Properties predicted by machine learning for materials that may not exist (not first-principles results).

| Compound | Symmetry | Case | Method | Result |
|---|---|---|---|---|
| (331)-oriented Nb2MoFe surface | Fm-3m | - | ML-RPBE | O adsorption energy (RPBE) -2.03 eV |
| (110)-oriented Ta3Mo4Rh surface | Fd-3m | - | ML-RPBE | H adsorption energy (RPBE) -0.76 eV |
| (121)-oriented Y4CrTe3 surface | P2/c | - | ML-BEEF-vdW, on RPBE's structures | ΔE_ads of H* (DFT, BEEF-vdW) -0.75 eV |
| HfTaGa3W17 | Cmmm | (010) surface | ML-r2SCAN meta-GGA | E_ads(H) from r2SCAN -0.83 eV |
| (01-1)-oriented Ra2SrTeO6 surface | P-1 | - | an ML model of the study of adsorption in HSE06 (starting from r²SCAN's structures) | energy of adsorption of NH3 from the Heyd–Scuseria–Ernzerhof (HSE06) functional -1.11 eV |
| (010)-oriented calcium titanium trioxide surface | Pca21 | - | ML-RPBE | H adsorption energy (RPBE) 0.40 eV |
| (010)-oriented Dy2PdGe6 surface | Cmce | - | an ML model of the study of adsorption in HSE06+D4 (starting from r²SCAN+rVV10's structures) | ΔE_ads(CO) at the HSE06-D4 level -1.03 eV |
| GaAgTe2 | Pnma | (013) surface | an ML model of the study of adsorption in HSE06+D4 (starting from r²SCAN+rVV10's structures) | S adsorption energy (HSE06+D4) 0.23 eV |
| Zr2Pd2O7 | Fd-3m | (111) surface | an ML model of the study of adsorption in HSE06+D4 (starting from r²SCAN+rVV10's structures) | ΔE_ads(CO) at the HSE06-D4 level -1.43 eV |
| FeGa4 | Im-3m | (110) surface | ML-RPBE | adsorption energy of OH calculated with the RPBE functional -0.56 eV |
| Cu5Se3 | I4/mmm | (112) surface | ML-r2SCAN meta-GGA | E_ads(H) from r2SCAN 0.00 eV |
| Sc7RhO12 | P-1 | (110) surface | an ML model of the study of adsorption in HSE06 (starting from r²SCAN's structures) | energy of adsorption of CH3 from the Heyd–Scuseria–Ernzerhof (HSE06) functional 0.48 eV |